# ML-estimated modulus of rigidity of Ta₀.₉₆Nb₀.₀₄C₀.₈₂: 197 GPa
# ML-estimated modulus of rigidity of MnO2.01H0.019Br0.001 (space group P42/mnm): 92 GPa